compound, space group, system, functional, remark, result
ScCoCuSi2, I-4m2, -, ML-r2SCAN, -, bulk modulus 142 GPa
Rb4Na2ScGaF12, R-3m, -, ML-r2SCAN, -, ab-plane effective electron mass 0.73 m_0
NdNbGaSeF7, I222, -, ML-r2SCAN, 4f levels left out, predicted rate of change of the minimum vertical gap with the natural logarithm of volume 1.35 eV
Sr3Cu2O4F2, I4/mmm, at 300 K, ML-r2SCAN+rVV10, -, median group velocity of heat-carrying phonons 2.91 km s⁻¹
La4RhInGa2, P-1, -, ML-r2SCAN, -, dip position in the reflection spectrum 525 nm
Fm-3m RbI(110) on Fm-3m YN(100), -, -, ML-r2SCAN+rVV10, -, d_min (film–substrate) 3.28 Å
NbCoTeO6, P-3, -, ML-r2SCAN+U, -, max. atomic-sphere spin moment m_s 2.64 μB
Na3Ir4Sb4, I4/mmm, -, ML-r2SCAN+rVV10, -, volume per atom 21.7 A^3/atom
Ce4Zn2As, I-42d, -, ML-r2SCAN, -, spin polarization ratio at the Fermi level 55 %
Au3TiSn, Pmmn, -, ML-r2SCAN, -, interband ε_2 at 3 eV 15.7
La2OTeF2, P63/m, at 300 K, ML-r2SCAN, -, frequency below which phonons contribute 50% of κ_L 45.0 cm-1
Ti-La-O glass (cation ratio Ti:La = 58:42), -, -, ML-r2SCAN+rVV10, a learned potential made the glass, mean bond distance 2.227 Å